# Properties predicted by machine learning for known or invented materials

formula & space group & system & functional & remark & result \\
\hline
C$_{13}$H$_{17}$NO$_{2}$Se & P-1, #2 & - & ML-r2SCAN+rVV10 & - & estimated E$_{g}$ 3.14 eV \\
Os$_{2}$CoGa$_{2}$VTa$_{2}$ & R-3m, #166 & - & ML-DFT (r2SCAN) & - & G 104 GPa \\
(20-1) Y$_{2}$Ba$_{2}$S$_{5}$ surface & P2$_{1}$/m, #11 & - & ML-DFT (r2SCAN) & - & E$_{surf}$ 0.54 J/m^2 \\
(40-1) NaK$_{5}$F$_{6}$ surface & C2/m, #12 & - & ML-DFT (r2SCAN) & - & E$_{surf}$ 0.33 J/m^2 \\
NbAlSrO$_{5}$ & C2/c, #15 & Nb_Al + Al_Nb antisite pair, charge: 0 & ML-DFT (r2SCAN) & - & formation energy of a pair of neighbouring anti-site defects 1.79 eV \\
Immm V3B4(001) on P3221 SiO2(01-11) & - & - & ML-r2SCAN+rVV10 with HSE06 band edges & this method failed a lab check & Schottky barrier Φ$_{n}$ 2.73 eV \\
Y3Zr2Fe3 & Cmcm & - & ML-DFT (r2SCAN) & - & K$_{0}$ 65 GPa \\
MgLiB$_{3}$C$_{3}$ & R-3c, #167 & migration of the magnesium vacancy, ion charge: 3, path: the easiest & ML-r2SCAN on a learned potential's paths & - & migration energy 1.04 eV \\
LiNaSb$_{2}$O$_{4}$ & C2/c, #15 & - & ML-r2SCAN, without spin-orbit coupling, over all directions & - & electron band mass 0.85 m_0 \\
Sn$_{0.62}$Ta$_{0.26}$Hf$_{0.12}$O$_{2.13}$ glass & - & - & ML-DFT (r2SCAN) & a learned potential made the glass & zero-frequency dielectric constant 15.9 \\
RbCeS2 & R-3m & (0001) surface & ML-DFT (r2SCAN) & - & E$_{surf}$ 0.46 J/m^2 \\
Zn$_{4}$CdSe$_{5}$ & I-4m2, #119 & lithium substitutional on cadmium & ML-hybrid DFT (HSE06) & further charges may be stable & transition level ε(0/−) measured from the VBM 0.09 eV \\